Values estimated by a neural network for known or invented materials (not calculations):

At the ML-r²SCAN level, YSc2MgAu4 [R-3m, no. 166] shows a reflectivity (633 nm) of 62 %.
At the ML-r²SCAN level, Ca3PdCu2 [Cmmm, no. 65] shows a reflectivity (633 nm) of 72 %.
At the ML-r²SCAN level, Ca7UGa3Ge21Ir8 [Pmmm, no. 47] shows a reflectivity (633 nm) of 47 %.
According to ML-r²SCAN, Sc4AuPSe2 [P2/m] has a reflectivity (633 nm) of 33 %.
According to ML-r²SCAN, Mn3Ga4Ag4Sn [P2/m] has a reflectivity (633 nm) of 65 %.
According to ML-r²SCAN, Y2Rh2Ti3 [C2/m, no. 12] has a reflectivity (633 nm) of 54 %.
According to ML-r²SCAN, Mg2PdAu8 [C2/m, no. 12] has a reflectivity (633 nm) of 72 %.
According to ML-r²SCAN, LaPt2AsP [P4/nmm] has a reflectivity (633 nm) of 44 %.
At the ML-r²SCAN level, Sn2Mg12In5 [R-3m, no. 166] shows a reflectivity (633 nm) of 80 %.
According to ML-r²SCAN, B2Au6InSi [R-3m, no. 166] has a reflectivity (633 nm) of 65 %.
At the ML-r²SCAN level, CaOZn2 [Fm-3m, no. 225] shows a reflectivity (633 nm) of 63 %.
At the ML-r²SCAN level, Cu3Ag6Rh10N5 [P-4, no. 81] shows a reflectivity (633 nm) of 59 %.
At the ML-r²SCAN level, La3Zn8Ga3 [R-3m] shows a reflectivity (633 nm) of 65 %.
According to ML-r²SCAN, Sc2Ir2Zr [C2/c, no. 15] has a reflectivity (633 nm) of 51 %.
At the ML-r²SCAN level, Ca2Ag2Tl3 [Cmcm, no. 63] shows a reflectivity (633 nm) of 66 %.
At the ML-r²SCAN level, Mg6AlCoNi [C2/m, no. 12] shows a reflectivity (633 nm) of 66 %.
According to ML-r²SCAN, ThNi2Ge2 [I4/mmm, no. 139] has a reflectivity (633 nm) of 45 %.
At the ML-r²SCAN level, ZrCu2Ge3 [I4/mmm, no. 139] shows a reflectivity (633 nm) of 61 %.
At the ML-r²SCAN level, Y3Mg5In2Rh [I4mm, no. 107] shows a reflectivity (633 nm) of 58 %.
At the ML-r²SCAN level, La3PtP4 [Immm, no. 71] shows a reflectivity (633 nm) of 40 %.
At the ML-r²SCAN+rVV10 level, LaZn16CuAu [R3m, no. 160] shows a reflectivity (633 nm) of 69 %.
At the ML-r²SCAN level, Zn5Sr [Cmmm, no. 65] shows a reflectivity (633 nm) of 69 %.
According to ML-r²SCAN, Mg2HfRh5B2 [P4/mbm, no. 127] has a reflectivity (633 nm) of 49 %.
At the ML-r²SCAN level, Au2RhSi [P6_3/mmc, no. 194] shows a reflectivity (633 nm) of 54 %.
According to ML-r²SCAN, Sr2Rh5Sn2 [Cm, no. 8] has a reflectivity (633 nm) of 58 %.
At the ML-r²SCAN level, Y5NbSi2 [P-4, no. 81] shows a reflectivity (633 nm) of 50 %.
At the ML-r²SCAN level, Hf3Zr3TeP2 [P2_1/m, no. 11] shows a reflectivity (633 nm) of 52 %.
According to ML-r²SCAN, Ta2V3Mn [P6_3/mmc, no. 194] has a reflectivity (633 nm) of 62 %.
At the ML-r²SCAN level, CaYPd10 [Pmmm, no. 47] shows a reflectivity (633 nm) of 64 %.
At the ML-r²SCAN level, CaPd2Al5 [Immm, no. 71] shows a reflectivity (633 nm) of 58 %.
At the ML-r²SCAN+rVV10 level, Ba2MgLaS4 [P2/m, no. 10] shows a reflectivity (633 nm) of 7 %.
According to ML-r²SCAN, Ba2Mg5In3 [P-4m2, no. 115] has a reflectivity (633 nm) of 57 %.